A fitted model's guesses for real and hypothetical materials

ML-HSE06 hybrid DFT run on Ba2SiO4 (Pnma), P on Si's site (remark: further charges may be stable) finished: (+/0) defect level above the top of the valence band = 5.45 eV
ML-r2SCAN with HSE06 band edges run on triclinic BiO₈W₂Zn (P-1), oxygen vacancy defect (remark: further charges may be stable) finished: (+/0) defect level above the top of the valence band = 0.89 eV
ML-HSE06 hybrid DFT run on InGaN2 (I-42d), interstitial H (remark: further charges may be stable) finished: (+/0) defect level above the top of the valence band = 1.50 eV
ML-HSE06 hybrid DFT run on tetragonal zirconium silicate (I4₁/amd), thorium-on-zirconium substitution (remark: further charges may be stable) finished: (+/0) defect level above the top of the valence band = 0.48 eV
ML-HSE06 hybrid DFT run on orthorhombic dicalcium stannide, lithium-on-calcium substitution (remark: further charges may be stable) finished: (+/0) defect level above the top of the valence band = 0.01 eV
ML-r2SCAN+rVV10 with HSE06 band edges run on In7GaAs8 (F-43m), As on In's site (remark: further charges may be stable) finished: (+/0) defect level above the top of the valence band = 0.42 eV
ML-r2SCAN with HSE06 band edges run on orthorhombic Hg₂S₃Zn (Cmc2₁), interstitial mercury (remark: further charges may be stable) finished: (+/0) defect level above the top of the valence band = 1.25 eV
ML-r2SCAN+rVV10 with HSE06 band edges run on orthorhombic silicon diphosphide (Pbam), sulfur-on-phosphorus substitution (remark: further charges may be stable) finished: (+/0) defect level above the top of the valence band = 1.63 eV
ML-HSE06 hybrid DFT run on triclinic LiPSSn (P-1), sulfur-on-tin antisite defect (remark: further charges may be stable) finished: (+/0) defect level above the top of the valence band = 0.75 eV
ML-r2SCAN with HSE06 band edges run on Zn2Ge2AsP3 (C2), Tm on Zn's site (remark: further charges may be stable; 4f levels left out) finished: (+/0) defect level above the top of the valence band = 1.65 eV
ML-r2SCAN with HSE06 band edges run on monoclinic CuO₅TaTi (Pm), interstitial hydrogen (remark: further charges may be stable) finished: (+/0) defect level above the top of the valence band = 1.78 eV
ML-r2SCAN with HSE06 band edges run on monoclinic scandium niobate (P2/c), interstitial niobium (remark: further charges may be stable) finished: (+/0) defect level above the top of the valence band = 4.01 eV